Estimated by a model fitted to DFT

When the Cu–K complex ($\mathrm{Cu_{i}}$–$\mathrm{K_{i}}$) in zinc blende Si$_{0.5}$Ge$_{0.5}$ (ordered arrangement of the alloy atoms) is calculated with ML-HSE06 hybrid DFT, the pairing energy for ($\mathrm{Cu_{i}}$–$\mathrm{K_{i}}$)$^{0}$ from $\mathrm{Cu_{i}}^{-}$ + $\mathrm{K_{i}}^{+}$ (energy released on pairing) is 0.66 eV.
We ran ML-estimated HSE06 hybrid DFT on La on Hf's site next to Mo on Hf's site in monoclinic HfO2 (space group P21/c) and found that its pairing energy for neutral defects (energy released on pairing) is 2.89 eV.
We ran ML-estimated HSE06 hybrid DFT on the B–Sn complex ($\mathrm{B_{Ga}}$–$\mathrm{Sn_{Ga}}$) in beta-Ga$_2$O$_3$ (space group C2/m, no. 12) and found that its pairing energy for ($\mathrm{B_{Ga}}$–$\mathrm{Sn_{Ga}}$)$^{+}$ from $\mathrm{B_{Ga}}^{0}$ + $\mathrm{Sn_{Ga}}^{+}$ (energy released on pairing) is 0.14 eV.
When the Ag–O complex ($\mathrm{Ag_{Zr}}$–$\mathrm{O_{i}}$) in monoclinic O$_2$Zr is calculated with ML-predicted HSE06 hybrid DFT (remark: shallow levels aren't counted), the (3−/5−) charge transition level above the VBM is 3.02 eV.
We ran surrogate HSE06 hybrid DFT on the Al–vacancy complex ($\mathrm{Al_{Si}}$–$\mathrm{V_{Si}}$) in α-quartz O$_2$Si (space group P3$_2$21, no. 154) and found that its pairing energy for neutral defects (energy released on pairing) is 1.82 eV.
We ran ML-predicted HSE06 hybrid DFT on the Be–Fe complex ($\mathrm{Be_{Ga}}$–$\mathrm{Fe_{i}}$) in hexagonal GaN and found that its pairing energy for p-type limit, E$_F$ = E$_v$ (energy released on pairing) is 1.86 eV.
When Sb on Si's site next to interstitial O in 4H-SiC (space group P63mc) is calculated with ML-predicted HSE06 hybrid DFT (remark: shallow levels aren't counted), the (+/−) charge transition level above the VBM is 1.99 eV.
When Fe on Cu's site next to P on Cu's site in Cu2O (space group Pn-3m) is calculated with ML-estimated HSE06 hybrid DFT, the pairing energy for ($\mathrm{Fe_{Cu}}$–$\mathrm{P_{Cu}}$)$^{+}$ from $\mathrm{Fe_{Cu}}^{+}$ + $\mathrm{P_{Cu}}^{0}$ (energy released on pairing) is 0.45 eV.
We ran surrogate HSE06 hybrid DFT on Ge on W's site next to Re on W's site in 2H-WS2 (space group P63/mmc) and found that its pairing energy for ($\mathrm{Ge_{W}}$–$\mathrm{Re_{W}}$)$^{-}$ from $\mathrm{Ge_{W}}^{2-}$ + $\mathrm{Re_{W}}^{+}$ (energy released on pairing) is 0.94 eV.
We ran ML-estimated r2SCAN meta-GGA on Ta-vacancy-assisted migration of Ta-site Lu in rock salt CTa (space group Fm$\bar{3}$m, no. 225) and found that its migration barrier is 5.09 eV.
When the Cr interstitial paired with the vanadium interstitial in diamond cubic Si (space group Fd$\bar{3}$m, no. 227) is calculated with surrogate HSE06 hybrid DFT, the pairing energy for ($\mathrm{Cr_{i}}$–$\mathrm{vanadium_{i}}$)$^{+}$ from $\mathrm{Cr_{i}}^{+}$ + $\mathrm{vanadium_{i}}^{0}$ (energy released on pairing) is 1.03 eV.
We ran estimated HSE06 hybrid DFT on the Se–Cl complex ($\mathrm{Se_{O}}$–$\mathrm{Cl_{i}}$) in rhombohedral AlLaO$_3$ (space group R$\bar{3}$c, no. 167) and found that its pairing energy for neutral defects (energy released on pairing) is 0.4 eV.
We ran ML-HSE06 hybrid DFT on the Cu–S complex ($\mathrm{Cu_{La}}$–$\mathrm{S_{O}}$) in hexagonal La$_2$O$_3$ (remark: shallow levels aren't counted) and found that its (4+/2+) charge transition level above the VBM is 1.64 eV.
We ran surrogate HSE06 hybrid DFT on the Al–Li complex ($\mathrm{Al_{Si}}$–$\mathrm{Li_{i}}$) in β-N$_4$Si$_3$ (space group P6$_3$/m, no. 176) and found that its pairing energy for n-type limit, E$_F$ = E$_c$ (energy released on pairing) is -0.27 eV.
When interstitial Lu ($\mathrm{Lu_{i}}$) diffusion in orthorhombic N$_2$OSi$_2$ (space group Cmc2$_1$, no. 36) (singly positive) is calculated with ML-predicted r2SCAN meta-GGA, the migration barrier is 1.14 eV.
When the Cu–Si complex ($\mathrm{Cu_{Hf}}$–$\mathrm{Si_{O}}$) in ordered Hf$_{0.5}$Zr$_{0.5}$O$_2$ (space group Pc, no. 7) (ordered arrangement of the alloy atoms) is calculated with ML-predicted HSE06 hybrid DFT (remark: shallow levels aren't counted), the (5+/4+) charge transition level above the VBM is 1.38 eV.